Sn(100)–KCl(110) (rock salt type) interface by ML-r²SCAN+rVV10 (remark: this method failed a lab check) => work of separation 0.26 J/m²
β-Zr2N2S(0001)/cubic InP(110) heterostructure by ML-r²SCAN+rVV10 with HSE06 band edges => valence offset (film less substrate) -0.43 eV
R-3 Te4O9(0001) on R-3c Ga2O3(0001) by ML-r²SCAN+rVV10 (remark: this method failed a lab check) => work of separation 0.83 J/m²
Pu2Cu2Al (#15) by ML-r²SCAN, quasi-harmonic to first order => mean linear thermal expansion at 300 K by r2SCAN 13.8 10⁻⁶/K
MgInAl (R-3m) by ML-DFT-r2SCAN => estimated band gap 0.00 eV
HgSO3 (110) (#62) by ML-r²SCAN+U+rVV10 => ionization energy 7.16 eV
cubic YH2(110) contact on orthorhombic RuP2(101) by ML-r²SCAN+rVV10 with HSE06 band edges (remark: this method failed a lab check) => electron barrier 0.43 eV
Ba5Ni3H16 (#160) by ML-DFT-r2SCAN => energy of formation -0.49 eV/atom
Ba2YO3Br (P4/nmm) by ML-r²SCAN+U+rVV10 and HSE06 => electronic permittivity 3.61
a-Si0.82B0.1Na0.08O1.83 by ML-r²SCAN+rVV10 (remark: a learned potential made the glass) => Young's modulus 58 GPa
YCu2 on In2AsP(001) by ML-DFT-r2SCAN => interface energy -1.07 J/m²
a-Ta0.58B0.42O2.08 by ML-r²SCAN with HSE06's shift (remark: a learned potential made the glass; this method failed a lab check) => estimated Tauc gap 4.88 eV
amorphous Si0.7In0.3O1.85/GaN by ML-r²SCAN with hybrid band edges (remark: a learned potential made the glass; this method failed a lab check) => electron barrier 1.16 eV
Pu4Co3SiBi2C6 (013) (#38) by ML-DFT-r2SCAN => adsorption energy of S by r2SCAN -2.20 eV
La4Sb3PS16 (#7) by ML-r²SCAN+rVV10 => energy of formation -1.22 eV/atom
junction between GaAsSb (75% Sb) and InAlAs (68.75% In), coherently strained to (001)-oriented InAs by ML-HSE06+SOC (remark: this method failed a lab check) => electron barrier from the first layer into the second -0.22 eV
Ag7Be4CrSi4S16 (#1) by ML-r²SCANh => energy of formation -0.69 eV/atom
a-B0.82Nb0.1Si0.08O1.64 by ML-r²SCAN+rVV10 (remark: a learned potential made the glass) => density 2.28 g/cm³
BaRaMg2C4O12 (#4) by ML-DFT-r2SCAN => mean electron mass 1.26 m_e
Zr2Ta3MnSe3S4 (#1) by ML-r²SCAN+D3 => bulk modulus 92 GPa
Ga3Co (P-4m2), (113) surface by ML-DFT-r2SCAN => work function 4.38 eV
Pb(111)–MoN-terminated MoN(11−20) (δ-MoN type) interface by ML-r²SCAN+rVV10 (remark: this method failed a lab check) => work of separation 1.70 J/m²
Ca7MgZr12O32 (#8) by ML-DFT-r2SCAN => hole mass 7.1 m_e
junction between In0.0625Al0.125Ga0.8125As0.3125Sb0.6875 and Al0.5Ga0.5As0.3125Sb0.6875, coherently strained to (001)-oriented AlP0.3125Sb0.6875 by ML-HSE06+SOC (remark: this method failed a lab check) => electron barrier from the first layer into the second 0.40 eV
junction between MgZnO (18.75% Mg) and AlN, coherently strained to (0001)-oriented GaN by ML-HSE06+SOC (remark: this method failed a lab check) => hole barrier from the first layer into the second 0.47 eV
IrPt2 (111) (#63) by ML-r²SCAN+rVV10 => surface energy 2.53 J/m2
Na4Ag6Sn5Hg5Se20 (#121) by ML-DFT-r2SCAN => mean linear thermal expansion at 300 K 7.8 ppm/K
TiNbTc2 (Fm-3m), (331) surface by ML-DFT-r2SCAN => surface energy 3.08 J/m2
NbIrAu (#194) by ML-DFT-r2SCAN => shear modulus 72 GPa
ZnBeSe2 (11-20) (#156) by ML-DFT-r2SCAN => adsorption energy of OH by r2SCAN 0.75 eV
a-Zr0.47Nb0.46Bi0.07O2.2 by ML-r²SCAN+rVV10 (remark: a learned potential made the glass) => Young's modulus 99 GPa
CrN (Fm-3m), neutral Cr vacancy, Cr-rich by ML-DFT-r2SCAN => defect formation energy 3.74 eV